formula	space group	system	method	result
cubic P<sub>3</sub>Se<sub>4</sub>(321)	I-43m	-	ML-RPBE	DFT-RPBE adsorption energy E<sub>ads</sub> of O 0.38 eV
Co3RuIn4	Pmmm	(201) surface	ML-RPBE	CH<sub>3</sub> adsorption energy (RPBE) 0.76 eV
monoclinic CuFeV<sub>2</sub>Si(40-1)	C2/m	-	ML-r2SCAN	E<sub>ads</sub>(C) from r2SCAN 1.14 eV
cubic GaNiBa(100)	P2<sub>1</sub>3	-	an ML model of the study of adsorption in HSE06+D4 (starting from r2SCAN's structures)	HCOO adsorption energy (HSE06+D4) -3.31 eV
LaAu8Al4	I4/mmm	(001) surface	ML-RPBE	DFT-RPBE adsorption energy E<sub>ads</sub> of N 0.37 eV
tetragonal VTiTe<sub>2</sub>(110)	P4/mmm	-	ML-r2SCAN	E<sub>ads</sub>(H) from r2SCAN -0.15 eV
tetragonal SnGaPd<sub>14</sub>(114)	P4/mmm	-	ML-RPBE	DFT-RPBE adsorption energy E<sub>ads</sub> of H -0.44 eV
tetragonal ThFe<sub>17</sub>Ge<sub>2</sub>Rh<sub>2</sub>(001)	I-4	-	an ML model of the study of adsorption in HSE06 (starting from r2SCAN+rVV10's structures)	adsorption energy E<sub>ads</sub> of H at the HSE06 level -0.69 eV
monoclinic FePt (iron platinum)	C2/m	(100) surface plane	ML-r2SCAN	E<sub>ads</sub>(O) from r2SCAN 0.44 eV
pyrochlore neodymium hafnate(211)	-	-	ML-RPBE	DFT-RPBE adsorption energy E<sub>ads</sub> of Cl -1.76 eV
VTc	Pm-3m	(110) surface	ML-RPBE	DFT-RPBE adsorption energy E<sub>ads</sub> of H -0.72 eV
tetragonal Mg<sub>3</sub>Ba<sub>2</sub>O<sub>5</sub>(110)	P4/nmm	-	an ML model of the study of adsorption in HSE06+D4 (starting from r2SCAN's structures)	HSE06+D4 adsorption energy of fluorine -0.31 eV
orthorhombic Fe<sub>6</sub>Ir<sub>5</sub>(001)	Immm	-	an ML model of the study of adsorption in HSE06+D4 (starting from r2SCAN's structures)	HSE06+D4 adsorption energy of hydrogen -0.92 eV
tetragonal Sn<sub>5</sub>AgAs<sub>4</sub>(001)	I4/mmm	-	ML-r2SCAN	energy of adsorption of COOH (r²SCAN meta-GGA) -0.12 eV
hexagonal Co<sub>3</sub>Ge<sub>2</sub>(0001)	P-6m2	-	ML-r2SCAN	E<sub>ads</sub>(H) from r2SCAN -0.82 eV
Sc4Ga2S	C2/m	(31-1) surface	ML-RPBE	CO adsorption energy (RPBE) -1.94 eV